These calculated values have been blurred a little, so none is exact.

In the case of cubic SrN₂O₆ (100) on top of cubic CaO (100), the conduction band offset ΔE_c (positive if lower in CaO) from approximate r²SCAN+rVV10 with HSE06 band edges is about -3.19 eV.
The approximate r²SCAN+rVV10 with HSE06 band edges functional places the conduction band offset ΔE_c (positive if lower in YF₃) for monoclinic HfS₃ (001) on top of orthorhombic YF₃ (010) at -4.36 eV.
The approximate r²SCAN+rVV10 with HSE06 band edges prediction for the conduction band offset ΔE_c (positive if lower in Pb₂ZrTiO₆) of mullite-type Bi₂Al₄O₉ (001) on top of tetragonal Pb₂ZrTiO₆ (110) [perovskite (100)] is about -0.2 eV.
If you need the conduction band offset ΔE_c (positive if lower in GeAsSe) for cubic InSb (110) on top of orthorhombic GeAsSe (001), approximate r²SCAN+rVV10 with HSE06 band edges gives about -1.01 eV.
The approximate r²SCAN+rVV10 with HSE06 band edges number for the conduction band offset ΔE_c (positive if lower in CdSe) of R-3m Sb2Te3(0001) on P63mc CdSe(0001)A is -1.02 eV.
Using approximate r²SCAN+rVV10 with HSE06 band edges, we find that the conduction band offset ΔE_c (positive if lower in ZnSiAs₂) for orthorhombic InVO₄ (011) on top of tetragonal ZnSiAs₂ (100) is -1.06 eV.
For reference, the approximate r²SCAN+rVV10 with HSE06 band edges conduction band offset ΔE_c (positive if lower in Si₃Ge) for Ruddlesden-Popper Ca₃Ti₂O₇ (100) on top of tetragonal Si₃Ge (110) [diamond structure (100)] is about -0.42 eV.
We consider tetragonal Si₃Ge (112) [diamond structure (110)] on top of cubic SiC₂N₄ (110), for which the approximate r²SCAN+rVV10 with HSE06 band edges conduction band offset ΔE_c (positive if lower in SiC₂N₄) is -2.8 eV.
Next is cubic Ar (110) on top of cubic CdTe (110), where approximate r²SCAN+rVV10 with HSE06 band edges puts the conduction band offset ΔE_c (positive if lower in CdTe) at 3.0 eV.
In the case of tetragonal CuInSe₂ (110) on top of rhombohedral NaTmS₂ (101̄4) (remark: 4f levels left out), the conduction band offset ΔE_c (positive if lower in NaTmS₂) from approximate r²SCAN+rVV10 with HSE06 band edges is about -0.97 eV.
Turning to R-3m CdCN2(01-12) on P63/m LaBr3(10-11), the approximate r²SCAN+rVV10 with HSE06 band edges conduction band offset ΔE_c (positive if lower in LaBr₃) amounts to about 0.50 eV.
